Properties predicted by machine learning for real and hypothetical materials

crystal, symmetry, system, theory, remark, result
double-layer ScSe3, -, -, ML-r2SCAN+rVV10, this method failed a lab check, energy per unit area required to separate the layers 0.380 J m⁻²
BaLa3Al2, "Pmc2_1, #26", -, ML-DFT-r2SCAN, -, unscreened plasma frequency 1.79 eV
LaMg2Bi3, "P31m, #157", (10-10)-oriented surface, ML-r2SCAN+rVV10, -, work function 4.05 eV
Ge2As2Te5(0001)/Mo3Si(111), -, -, ML-r2SCAN+rVV10, this method failed a lab check, work per unit area to separate the interface into two free surfaces 2.61 J m⁻²